ML-DFT-r2SCAN gives the magnesium phosphide MgP<sub>2</sub> (Pna2<sub>1</sub>) a total (electronic + ionic) dielectric constant of 8.5.
ML-DFT-r2SCAN gives BaZnC<sub>2</sub>N<sub>4</sub> (Cmcm) a G-modulus of 19.1 GPa.
ML-DD-RSH-CAM gives a Te monovacancy in Ga<sub>2</sub>Ba<sub>4</sub>Te<sub>2</sub>S<sub>5</sub> (P4/mbm) (remark: further charges may be stable) a (0/-) acceptor level above the valence band of 2.49 eV.
ML-DFT-r2SCAN gives amorphous W<sub>0.46</sub>La<sub>0.27</sub>Ti<sub>0.27</sub>O<sub>2.33</sub> (remark: a learned potential made the glass) a static dielectric constant of 16.2.
ML-r2SCAN+rVV10 predicts that Cs<sub>3</sub>Ta<sub>2</sub>AsRu<sub>11</sub> (P2<sub>1</sub>/c) has an E<sub>f</sub> of 0.01 eV/atom.
ML-r2SCAN+rVV10 with HSE06 band edges gives Pm-3m KMgF3(100) on P63/mmc MoTe2(0001) an E<sub>v</sub>(KMgF<sub>3</sub>) - E<sub>v</sub>(MoTe<sub>2</sub>) of -4.05 eV.
ML-DFT-HSE06 predicts that Gd2LuB3O9 (Cmcm) has an optical permittivity ε<sub>opt</sub> of 3.28.
ML-r2SCAN+rVV10 predicts that Al(111) on LiNbO3(11−20) (lithium niobate structure) (remark: this method failed a lab check) has a reversible work per unit area to separate the interface into two free surfaces of 1.15 J/m².